# Properties predicted by machine learning for possibly hypothetical materials (not calculations)

At the ML-DFT (r2SCAN) level, BiTaS2 (space group P63/mmc) shows a smallest principal plasma frequency of 2.48 eV.